Values estimated by a neural network for real and hypothetical materials (not calculations).

At the ML-r2SCAN+rVV10 level, Zn₁₇.₂Ta₁₆.₄Na₅.₅O₆₀.₉ glass (remark: a learned potential made the glass) shows a volumetric mass density of 6.69 g/cc. According to ML-r2SCAN with HSE06 band edges, oxygen-site molybdenum (Mo(O)) in rhombohedral scandium indium gallium oxide ScInGa₂O₆ (space group R3, No. 146) (remark: further charges may be stable) has a (0/-) thermodynamic transition level above the valence band edge of 3.84 eV. According to ML-r2SCAN+rVV10 with HSE06 band edges, Co(0001) on a LiGaO₂(100) (β-NaFeO2 type) substrate has a Schottky barrier to the conduction band of 1.72 eV. According to ML-HSE06, orthorhombic Mg₂Sr₃Ra₂SiP₆ (space group Pmm2, No. 25) has an electronic part of the relative permittivity (εel) of 7.19.